hexagonal GaAlSiO4 in P63 by ML-r2SCAN -> effective mass of holes 3.5 m0
orthorhombic Al3Ru3AgSb2 in Pnma by ML-r2SCAN+rVV10 -> modulus of rigidity 68 GPa
monoclinic RbTlSr2F6 in P21/c by ML-HSE06 -> estimated Eg 5.87 eV
cubic iridium trisilicide (IrSi3) in Im-3 by ML-r2SCAN (remark: without LO-TO splitting) -> highest Γ-point phonon frequency 420 cm^-1
CrCoRuPt8 in C2/m by ML-HSE06 -> estimated Eg 0.00 eV
TiRu (110) (Pm-3m)/InSe (0001) (P63/mmc) stack by ML-r2SCAN+rVV10 with HSE06 band edges (remark: this method failed a lab check) -> n-type SBH 0.44 eV
orthorhombic potassium plumbate (K2PbO3) in Cmc21 by ML-GW (G0W0@r2SCAN) -> estimated Eg 3.40 eV
tetragonal TlSr2ScO5 in P4/mmm, (001) slab by ML-r2SCAN -> E_surf 0.85 J m⁻²
amorphous In57Ga35W8 oxide by ML-r2SCAN (remark: a learned potential made the glass) -> static relative permittivity 15.1
NiGe (101) (Pnma)/CaTe (100) (Fm-3m) stack by ML-r2SCAN+rVV10 with HSE06 band edges (remark: this method failed a lab check) -> n-type SBH 0.87 eV
YMn2ZnSi2 in C2/m by ML-r2SCAN -> formation energy from the elements -0.47 eV/atom
InxAl1−xN (x = 0.25)/AlxGa1−xN (x = 0.8125) heterojunction, (10−10) orientation, at the in-plane lattice constant of GaN by ML-HSE06 + SOC (remark: this method failed a lab check) -> barrier height for holes going from In0.25Al0.75N to Al0.8125Ga0.1875N 0.22 eV